Estimates, from a fitted model

Columns: ML-estimated atomic volume [Å³]; ML-estimated ΔH_f [eV/atom]; ML-estimated Debye characteristic temperature [K]; ML-estimated melting point T_m [K]; ML-estimated volume modulus [GPa]
La<sub>1.96</sub>Sr<sub>0.04</sub>CuO<sub>4</sub> | 13.84 -2.96 410 1974 140
RbMgP<sub>5</sub>BeO<sub>15</sub> | 13.22 -2.64 500 1207 53
SrTiNi<sub>4</sub>P<sub>4</sub>O<sub>17</sub> | 11.31 -2.38 570 1545 120
Na<sub>2</sub>ScZn<sub>4</sub>AgSe<sub>7</sub> | 23.3 -1.03 220 1196 43
Sr3InBi2O9 | 14.41 -2.13 370 1687 130
CsTm<sub>2</sub>Se<sub>5</sub>Ag<sub>3</sub> | 25.9 -1.24 190 1340 45
Ca<sub>2</sub>Cr<sub>5</sub>H<sub>2</sub>ClO<sub>10</sub> | 11.06 -2.35 520 1887 110
FeCoSO | 14.36 -0.92 330 1477 100
LiCaAsO<sub>4</sub> | 12.62 -2.45 470 1535 72
FeB0.94La0.06P2H5NO9 | 9.78 -1.74 470 790 51
CeGa<sub>4</sub> | 20.3 -0.50 280 1189 78
CsSbBrF<sub>3</sub> | 24.6 -2.27 140 585 14
NbNiSe3 | 19.58 -0.70 220 1238 48
Ca4Se3O4 | 18.59 -2.24 310 1339 58
Sr2H7GeI3N2 | 19.29 -0.83 190 733 19
Sr<sub>4</sub>CuH<sub>6</sub>Se<sub>2</sub>O<sub>14</sub> | 11.93 -1.81 370 1029 57
TiB<sub>4</sub> | 8.19 -0.59 1200 2672 240
Sr<sub>3</sub>Ge<sub>5</sub> | 25.8 -0.56 270 1276 49
V<sub>5</sub>H<sub>9</sub>C<sub>3</sub>N<sub>2</sub>O<sub>10</sub> | 10.33 -1.38 410 898 44
H12C20Se3 (P21) | 11.69 0.14 220 532 10
ScPb | 24.3 -0.55 230 1589 64
KCl<sub>0.36</sub>Br<sub>0.64</sub> | 34.0 -2.12 190 970 17
WGa<sub>22</sub> | 18.08 -0.06 270 554 70
Cs<sub>2</sub>AgBiBr<sub>1.56</sub>I<sub>4.44</sub> | 41.5 -1.04 120 792 19
VC<sub>4</sub>S<sub>9</sub>I<sub>2</sub> | 24.2 -0.01 170 561 11
Na<sub>6</sub>MgTi<sub>2</sub>S<sub>8</sub> | 22.5 -1.46 290 1082 31
Cs<sub>6</sub>TlAg<sub>2</sub>Au<sub>2</sub>Br<sub>17</sub> | 35.4 -1.15 120 711 17
Ba3V3ClO10 (Pca21) | 17.20 -2.91 300 1351 48
Cd<sub>0.9</sub>Mg<sub>0.1</sub>Te | 33.3 -0.56 160 1237 41
SrCrO2F4 | 13.36 -2.74 300 776 46
BaYb2O4 (Pnma) | 14.97 -3.55 350 2372 120
SmBi2S4Br | 25.0 -1.06 210 1242 44